IrMg5Al4 [P4/mmm, #123] by ML-DFT (r2SCAN) => spectral reflectance R(λ) at 550 nm 73.1 %
C20H28N4ScO14 [P-1, #2] by ML-r2SCAN+rVV10 shifted to the HSE06 gap => optical absorption edge at 10 μm⁻¹ (direct transitions only) 4.29 eV
BaF2 (barium difluoride) [Pnma, #62], F interstitial (F_i), under the most favorable growth conditions for the defect by ML-r2SCAN with HSE06 band edges (remark: further charges may be stable) => defect formation energy at the valence band maximum (q = +1) 0.65 eV
Zr2SiN4 [I41/amd, #141] by ML-r2SCAN shifted to the HSE06 gap => ordinary refractive index at 589 nm 2.91
CaZnS2 [Cmc21, #36] by ML-DFT (r2SCAN) => electron polaron effective mass 0.62 m0
RbAlSi [P63/mmc, #194] by ML-DFT (r2SCAN) => hole Fröhlich parameter αh 0.42
LiUO3F [Pnma] by ML-r2SCAN and HSE06 => ionic permittivity 7.8
Ba4Pt3Zn [I4/mmm, #139] by ML-DFT (r2SCAN) => density of states at the Fermi energy 0.480 per eV per atom
FeNiIrSi [F-43m] by ML-DFT (r2SCAN) => spectral reflectance R(λ) at 650 nm 47.6 %
La2Co4CuAs6 [I4mm] by ML-DFT (r2SCAN) => elastic stiffness C13 73 GPa
AgIrP2Se6 [R-3, #148] by ML-hybrid DFT (HSE06) => estimated Eg^dir (with SOC) 1.89 eV
Y2C4Mn3Si [P-4m2, #115] by ML-DFT (r2SCAN) => spectral reflectance R(λ) at 633 nm 48.5 %
Mo/3C-SiC(100) contact by ML-r2SCAN with HSE06 band edges (remark: this method failed a lab check) => ΦBp 1.68 eV
CaPd3Al2 [P63/mmc, #194] by ML-DFT (r2SCAN) => spectral reflectance R(λ) at 633 nm 71.0 %
NaN3 [C2/m] by ML-DFT (r2SCAN) => phonon free energy at 200 K 81.0 meV atom⁻¹
KYZrO4 [Cm] by ML-DFT (r2SCAN) => mean LO phonon frequency ωLO 65.6 meV